# Learned estimates of DFT results

[ML-r²SCAN] amorphous Sb97Ti3 oxynitride with 16% N (remark: a learned potential made the glass): predicted bandgap energy with band tails included = 2.19 eV
[ML-HSE06] a-(SiO2)0.765(Y2O3)0.173(Al2O3)0.062 (remark: a learned potential made the glass): predicted bandgap energy with band tails included = 5.82 eV